# Properties predicted by machine learning (not simulated directly)

amorphous Hf₀.₉₃Al₀.₀₇OxNy (N/(N+O) = 0.42) by ML-r2SCAN+rVV10 (remark: a learned potential made the glass) => ΔEf -2.82 eV/atom
amorphous Al₂₀C₉Mg₁₂Si₅₉ (2.494 g/cc) by ML-r2SCAN+rVV10 (remark: a learned potential made the glass) => ΔEf 0.09 eV/atom
amorphous Hf91H9 at 2.656 g/cm³ by ML-r2SCAN+rVV10 (remark: a learned potential made the glass) => ΔEf 0.21 eV/atom
amorphous Ga38In30Sn17Zn15 oxide by ML-r2SCAN+rVV10 (remark: a learned potential made the glass) => ΔEf -1.83 eV/atom
amorphous Si₀.₉B₀.₁OxNy (N/(N+O) = 0.44) by ML-r2SCAN+rVV10 (remark: a learned potential made the glass) => ΔEf -1.98 eV/atom
amorphous Al₅N₈₃Zr₁₂ by ML-DFT (r2SCAN) (remark: a learned potential made the glass) => ΔEf -0.81 eV/atom
amorphous In₀.₉Sc₀.₁O₁.₅ by ML-r2SCAN+rVV10 (remark: a learned potential made the glass) => ΔEf -1.98 eV/atom
amorphous Mg86Fe14 oxide by ML-r2SCAN+rVV10 (remark: a learned potential made the glass) => ΔEf -2.71 eV/atom